Surrogate-model predictions

- monoclinic HfO2 in P21/c, As on Hf's site next to interstitial F: surrogate HSE06 binding energy (positive if they attract) (As_Hf(-1) + F_i(-1) → As_Hf–F_i(-2)) 0.17 eV
- zinc-blende GaAs in F-43m, F on As's site next to interstitial Li: estimated HSE06 (remark: shallow levels aren't counted) transition level above valence band (+1/-1) 0.88 eV
- ZnTe in F-43m, As on Te's site next to interstitial Cl: ML-predicted HSE06 binding energy (positive if they attract) (Fermi level at the conduction band's bottom) -0.16 eV
- monoclinic ZrO2, Ga-C pair (Ga_Zr–C_i): estimated HSE06 binding energy (positive if they attract) (Ga_Zr(-1) + C_i(0) → Ga_Zr–C_i(-1)) 1.02 eV
- beta-Si3N4 in P6_3/m, #176, Sn-Mn pair (Sn_Si–Mn_i): ML-estimated HSE06 (remark: shallow levels aren't counted) transition level below conduction band (+3/+2) 5.69 eV
- cubic Sc2O3, Ag-Sn pair (AgSc–SnSc): ML-predicted HSE06 binding energy (positive if they attract) (Ag_Sc(0) + Sn_Sc(+1) → Ag_Sc–Sn_Sc(+1)) 0.21 eV
- bcc Ta in Im-3m, #229, Ta-vacancy-assisted migration of Ta-site P: surrogate r²SCAN migration barrier 1.23 eV
- GaN, Ti-Cl pair (Ti_Ga–Cl_i): ML-predicted HSE06 (remark: shallow levels aren't counted) transition level above valence band (0/-1) 3.17 eV